The (110) surface of K2Cr2US6 (C2/m) (from the bulk band edges) was studied in ML-r2SCAN+rVV10, where its ionization energy equals 4.16 eV.
The (110) surface of LiCdAs (F-43m) (from the bulk band edges) was studied in ML-DFT-r2SCAN, where its ionization energy equals 4.31 eV.
Within ML-DFT-HSE06, the (110) stannite Ag₂CdSnS₄ surface (from the bulk band edges) is found to have an ionization energy of 6.51 eV.
Within ML-DFT-HSE06, the (0001) facet of rhombohedral InVF₆ (indium vanadium fluoride) (R3̄, No. 148) (from the bulk band edges) is found to have an ionization energy of 8.83 eV.
Within ML-DFT-r2SCAN, the (510) monoclinic KCa₂W₂ReO₁₂ surface (C2/c, No. 15) (from the bulk band edges) is found to have an ionization energy of 7.61 eV.
the (011̄2) rhombohedral K₂Nb₃SbO₁₁ surface (R3̄c, No. 167) (from the bulk band edges) was studied in ML-DFT-HSE06, where its ionization energy equals 8.16 eV.
The (201) facet of monoclinic Zr₂HfSe₆ (zirconium hafnium selenide) (C2/m, No. 12) (from the bulk band edges) was studied in ML-r2SCAN+rVV10, where its ionization energy equals 5.77 eV.
The (11-20) surface of HfSnMoO7 (R3m) (from the bulk band edges) was studied in ML-DFT-HSE06, where its ionization energy equals 9.50 eV.
Within ML-DFT-r2SCAN, the (110) facet of triclinic BaCa₂Ti₆O₁₅ (barium calcium titanium oxide) (P1̄, No. 2) (from the bulk band edges) is found to have an ionization energy of 6.52 eV.
Within ML-DFT-HSE06, the (001) surface of Ca2Be3AlPN6 (P2/m) (from the bulk band edges) is found to have an ionization energy of 4.31 eV.
Within ML-DFT-HSE06, the (111) cubic Sr₂YSbO₆ surface (Fm3̄m, No. 225) (from the bulk band edges) is found to have an ionization energy of 4.01 eV.
Within ML-DFT-HSE06, the (101̄1) facet of rhombohedral SrNiF₆ (strontium nickel fluoride) (R3̄, No. 148) (from the bulk band edges) is found to have an ionization energy of 10.99 eV.
Within ML-r2SCAN+U, the (112̄0) facet of rhombohedral La₂CoFeO₆ (lanthanum cobalt iron oxide) (R3̄, No. 148) (from the bulk band edges) is found to have an ionization energy of 5.97 eV.
The (100) surface of Ba2CaBi2 (Cmc21) (from the bulk band edges) was studied in ML-r2SCAN+rVV10, where its ionization energy equals 3.78 eV.
the (001) triclinic ScAsS₄ surface (P1̄, No. 2) (from the bulk band edges) was studied in ML-DFT-HSE06, where its ionization energy equals 7.08 eV.
Within ML-DFT-HSE06, the (100) facet of tetragonal Mn₂BeAs₂ (manganese beryllium arsenide) (P4₂/nmc, No. 137) (from the bulk band edges) is found to have an ionization energy of 4.96 eV.
The (01-12) surface of AgIrF6 (R-3) (from the bulk band edges) was studied in ML-DFT-HSE06, where its ionization energy equals 8.51 eV.
The (001) surface of Rb5Y6AuSe16O41 (C2/c) (from the bulk band edges) was studied in ML-DFT-r2SCAN, where its ionization energy equals 5.45 eV.
The (310) surface of Tm3BO6 (Cmc21) (from the bulk band edges) was studied in ML-DFT-HSE06 (remark: 4f levels left out), where its ionization energy equals 6.70 eV.
Within ML-DFT-HSE06, the (010) monoclinic GeAs₂O₇ surface (P2₁/c, No. 14) (from the bulk band edges) is found to have an ionization energy of 11.08 eV.
The (010) surface of LiYTi2O6 (Pmc21) (from the bulk band edges) was studied in ML-DFT-r2SCAN, where its ionization energy equals 7.23 eV.
Within ML-DFT-HSE06, the (201̄) monoclinic Sc₂GeSe₄ surface (C2/m, No. 12) (from the bulk band edges) is found to have an ionization energy of 5.11 eV.
Within ML-DFT-r2SCAN, the (001) facet of orthorhombic Sr₂CuF₆ (strontium copper fluoride) (Cmce, No. 64) (from the bulk band edges) is found to have an ionization energy of 7.04 eV.
The (120) surface of PON9 (P21/c) (from the bulk band edges) was studied in ML-DFT-HSE06, where its ionization energy equals 8.20 eV.
Within ML-DFT-HSE06, the (100) facet of monoclinic SrPbS₂ (strontium lead sulfide) (P2₁/c, No. 14) (from the bulk band edges) is found to have an ionization energy of 5.27 eV.
Within ML-DFT-HSE06, the (113) surface of Cs2NpO2Cl4 (C2/m) (from the bulk band edges) is found to have an ionization energy of 7.51 eV.
Within ML-r2SCAN+rVV10, the (010) facet of monoclinic Cd₂ZnSe₃ (cadmium zinc selenide) (Cc, No. 9) (from the bulk band edges) is found to have an ionization energy of 5.96 eV.
the (001) triclinic C₉H₁₉O₅P surface (P1̄, No. 2) (from the bulk band edges) was studied in ML-DFT-r2SCAN, where its ionization energy equals 5.72 eV.
The (21-31) surface of SrLaAlTiO6 (R3) (from the bulk band edges) was studied in ML-DFT-HSE06, where its ionization energy equals 7.10 eV.
the (010) orthorhombic Ag₂GeTeSe₂ surface (Imm2, No. 44) (from the bulk band edges) was studied in ML-DFT-HSE06, where its ionization energy equals 5.39 eV.
Within ML-DFT-HSE06, the (0001) surface of CuScTi2N4 (P-3m1) (from the bulk band edges) is found to have an ionization energy of 4.35 eV.
The (011) facet of orthorhombic SrNiO₂ (strontium nickel oxide) (Pnma, No. 62) (from the bulk band edges) was studied in ML-DFT-HSE06, where its ionization energy equals 3.98 eV.